Estimates for ideal, clean interfaces

estimated r2SCAN+rVV10 gives orthorhombic YAlO3(100) with an orthorhombic VB(010) overlayer (remark: this method failed a lab check: work of separation) a work of separation of 2.51 J/m².

estimated r2SCAN+rVV10 predicts that orthorhombic ZrGe2(001) with a cubic Ir(110) overlayer has a work of separation of 4.45 J/m².